Learned estimates of DFT results (not calculations).

With ML-r²SCAN+rVV10 and HSE06, we obtain for Tl2MgTe2 [#72] an electronic permittivity of 8.9.
With ML-r²SCAN, we obtain for Si(001) with a PtAl2 overlayer, with segregated Ge an interface energy of 1.07 J/m².
With ML-r²SCAN and HSE06, we obtain for Mg2UNi3S8 [#166] an electronic permittivity of 7.39.
Calculations on a dilute Ti solute in In [I4/mmm] with ML-r²SCAN yield a heat of solution from its element of 0.28 eV.